According to ML-r2SCAN meta-GGA, Sn2AuMgCa [I-4m2, no. 119] has a reflectance (λ = 550 nm) of 48.9 %.